Estimated by a model fitted to DFT

With ML-estimated DFT-r2SCAN, we obtain for W migration by the interstitial mechanism in C (Fd-3m) (diamond-cubic, charge +2) a migration barrier of 3.76 eV.
Calculations on a substitutional Mg impurity at the W site adjacent to a substitutional N impurity at the Se site in 2H-WSe2 with ML-predicted DFT-HSE06 yield a pairing energy for (Mg_W-N_Se)⁰ from Mg_W⁰ + N_Se⁰ (positive if bound) of 0.54 eV.
Calculations on Cu on Zr's site next to Ge on Zr's site in HfZrO4 (Pc) (an ordered alloy) with ML-DFT-HSE06 (remark: shallow levels aren't counted) yield a transition level ε(+1/+2) measured from the VBM of 0.43 eV.
With estimated DFT-HSE06, we obtain for a substitutional Pd impurity at the Si site adjacent to a Ge self-interstitial in zinc-blende SiGe (long-range-ordered alloy) (remark: shallow levels aren't counted) a transition level ε(-1/0) measured from the VBM of 0.89 eV.
With ML-predicted DFT-HSE06, we obtain for a single vacancy adjacent to Ni at an interstitial site in Si a pairing energy for neutral pair from neutral constituents (positive if bound) of 1.33 eV.
Calculations on a substitutional Se impurity at the O site adjacent to a substitutional Si impurity at the Zr site in m-ZrO2 with ML-DFT-HSE06 (remark: shallow levels aren't counted) yield a transition level ε(0/+2) measured down from the CBM of 3.41 eV.
With ML-predicted DFT-HSE06, we obtain for the As–vacancy pair moving on the O sublattice in HfSiO4 (I4_1/amd) (zircon-type, -1 charge state) a migration barrier of 4.16 eV.
Calculations on Cr migration by the interstitial mechanism in BN (P63/mmc) (hexagonal, charge +1) with surrogate DFT-r2SCAN yield a migration barrier of 0.3 eV.